Learned estimates of DFT results for real and hypothetical materials (not first-principles results).

Formula	Symmetry	Functional	Incompressibility [GPa]
CaGeIrZn	R3m	ML-DFT-r2SCAN	79
Au<sub>2</sub>GePdSr	I4<sub>1</sub>/amd	ML-DFT-r2SCAN	86
Se<sub>3</sub>SnSr<sub>2</sub>	Immm	ML-r2SCAN+rVV10	49
Ce<sub>4</sub>O<sub>8</sub>Pu<sub>2</sub>SiTe	C2/m	ML-r2SCAN+U	98
NbRhRuZn	F-43m	ML-DFT-r2SCAN	237
Y8PtAs3Se4	R-3m	ML-DFT-r2SCAN	77
PRh<sub>5</sub>Zn	P4/mmm	ML-DFT-r2SCAN	226
CuGa<sub>2</sub>SiY<sub>2</sub>	P3m1	ML-DFT-r2SCAN	90
Cd<sub>2</sub>O<sub>4</sub>Se<sub>4</sub>Si<sub>3</sub>	P-4	ML-DFT-r2SCAN	31
CuGeLa<sub>2</sub>Si<sub>2</sub>	Fmmm	ML-DFT-r2SCAN	91
InLiNa<sub>2</sub>Sb<sub>2</sub>	Ibam	ML-r2SCAN+rVV10	27
C<sub>20</sub>H<sub>32</sub>CoN<sub>10</sub>O<sub>8</sub>	P-1	ML-r2SCAN+rVV10	18